Machine-learning estimates, not calculations

## P6<sub>3</sub>/mmc Ti<sub>2</sub>InN(0001)/Pm-3m BaNbO<sub>3</sub>(100) interface
ML-predicted r²SCAN+rVV10 results
ideal work of separation: 2.72 J m⁻²

## I4<sub>1</sub>/amd YSi<sub>2</sub>(103)/R-3m Ca<sub>2</sub>PI(10-14) interface
ML-predicted r²SCAN+rVV10 results
remark: this method failed a lab check: work of separation
ideal work of separation: 0.64 J m⁻²